Properties predicted by machine learning for known or invented materials (not calculations)

barium silver tantalum selenide (BaAgTaSe4) [P2_1/m] | ML-r²SCAN+rVV10 | hole mass 1.06 m0
cesium gallium phosphide (Cs3GaP2) [P2_1/c], (110)-oriented surface | ML-r²SCAN+rVV10 | surface formation energy 0.27 J m⁻²
Hf-Ni-Fe compound Hf2NiFe5 [P4/mmm] | ML-r2SCAN meta-GGA | electrical resistivity at 300 K 21.9 uOhm cm
Nb4SiS8F3 [R3m] | ML-HSE06 hybrid DFT | estimated band gap 0.42 eV
CsO3 [Imm2] | ML-r²SCAN+U | bulk modulus B0 17.5 GPa
Zr [P63/mmc], dilute Cr solute | ML-r2SCAN meta-GGA | ΔH_sol (elemental solute reference) 0.77 eV
Hg2GeTe4 [I-4] | ML-r²SCAN and r²SCAN+rVV10 | electronic contribution to the dielectric constant 13.3
amorphous Al56Hf22Zr22 oxynitride with 22% N | ML-r2SCAN meta-GGA (remark: a learned potential made the glass) | low-frequency dielectric constant 15.5
manganese tantalum niobium carbide (MnTaNb2C4) [P2/m] | ML-r2SCAN meta-GGA | enthalpy of formation -0.45 eV/atom
SiSe [P21/c] | ML-r²SCAN+rVV10 | bulk modulus B0 27.0 GPa
β-AlGaO3/β-In0.25Al0.75GaO3 heterojunction (substrate: β-AlGaO3(001)) | an ML model of a dielectric-dependent hybrid + SOC (remark: this method failed a lab check) | conduction band offset Ec(β-Al0.75In0.25GaO3) − Ec(β-AlGaO3) -0.58 eV
In0.125Al0.875As/Al0.5Ga0.5As0.75Sb0.25 on InP(001) | ML-HSE06 + SOC (remark: this method failed a lab check) | conduction band offset Ec(Al0.5Ga0.5As0.75Sb0.25) − Ec(In0.125Al0.875As) 0.10 eV
strontium beryllium zinc silicide (Sr3Be2ZnSi3) [Cmcm], (310)-oriented surface | ML-r2SCAN meta-GGA | E_vac − EF 3.38 eV
KAg3Ge4Si6As12 [R3m], temperature: 300 | ML-r²SCAN+rVV10 | mean κ_lat at room temperature with no phonon–isotope scattering (r2SCAN phonon BTE) 1.19 W/m·K
La4Al3Zn5Sb2Au4 [Cm] | ML-r2SCAN meta-GGA | enthalpy of formation -0.69 eV/atom
LiAl5Ge2As4 [R-3m] | ML-r2SCAN meta-GGA | electrical resistivity at 300 K 61 uOhm cm
Na10Li5Sb3As2 [C2] | ML-r²SCAN+rVV10 and HSE06 | ε(0) 14.8
lanthanum vanadate (LaVO4) [I4_1/a], H interstitial | ML-HSE06 hybrid DFT (remark: further charges may be stable) | (1+/0) donor level above the valence band 2.95 eV
cesium rubidium gallium oxide (Cs2RbGaO3) [C2/m] | ML-r2SCAN meta-GGA (remark: without LO-TO splitting) | highest-frequency Γ mode without LO–TO splitting 641 cm⁻¹
a-Te-Sb-As (39 at.% Sb and 16 at.% As, balance Te) | ML-r²SCAN+D3 (remark: a learned potential made the glass) | estimated bandgap energy with band tails omitted 0.96 eV
(010) NaB4N4H surface [P2_1/c], from the bulk band edges | ML-r2SCAN meta-GGA | E_vac − E_VBM 4.38 eV
In2Ti2O7 [Fd-3m], In migration by the vacancy mechanism, charge: 3, path: the easiest | ML-r²SCAN on a learned potential's paths | activation energy for migration 1.45 eV
a-Ge-Ga-Te (38 at.% Ga and 6 at.% Te, balance Ge) | ML-r²SCAN+rVV10 (remark: a learned potential made the glass) | mass density 5.40 g cm⁻³
(111) TaSbAt2O4 surface [P1] | ML-r²SCAN+rVV10 | E_vac − E_VBM 5.64 eV